ML-HSE06 hybrid DFT predicts that a Te antisite on the Cs site (TeCs) in CsBiTe2 (R-3m) (remark: further charges may be stable) has a (-1/0) level relative to the valence band maximum of 0.9 eV.

ML-DD-RSH-CAM predicts that a Be antisite on the Sb site (BeSb) in BeSiSb2 (I-42d) (remark: further charges may be stable) has a (-1/0) level relative to the valence band maximum of 0.1 eV.